non-crystalline SiO2-Al2O3 (molar ratio 70.1:29.9) | an ML model of a learned potential | density: 2.44 g/cm³
crystalline Ti3Hf on amorphous Al2O3, interfacial oxygen 2 nm⁻² | ML-r²SCAN (remark: a learned potential made the glass) | unrelaxed work of separation: 3.65 J/m²
CsRb3Te4Ir4O24 in P2 | ML-r²SCAN | mean electron mass: 10.1 electron masses
Ca10Zn7Te7MoO13 in P212121 | ML-GW (G0W0@r2SCAN) | predicted band gap: 2.12 eV
LaAc3Li12O12 in P63/m | ML-r2SCAN+rVV10 | energy of formation: -2.57 eV per atom
a-Ni88B12 | ML-r²SCAN (remark: a learned potential made the glass) | density: 8.70 g/cm³
BaZnO2(01-12) surface in R-3m, from the bulk band edges | ML-HSE | ionization potential: 5.05 eV
non-crystalline Al43B38H19 (mass density 2.258 g cm⁻³) | ML-r²SCAN (remark: a learned potential made the glass) | static dielectric constant: 15.1
Be5Ge2Si3N10(102) surface in P21 | ML-r²SCAN | surface energy: 2.27 J/m²
stack with a mixed oxide of lutetium (75%) and promethium (25%) between amorphous SiO2 and amorphous HfO2 | ML-r²SCAN (remark: a learned potential made the glass; this method failed a lab check; the HfO2 is largely crystalline) | threshold shift: -0.315 V
Co2AsGa(100) surface in Fm-3m | ML-r²SCAN | surface energy: 1.06 J/m²
Os5ThC2N4(001) surface in P21/m | ML-r²SCAN | work function: 4.21 eV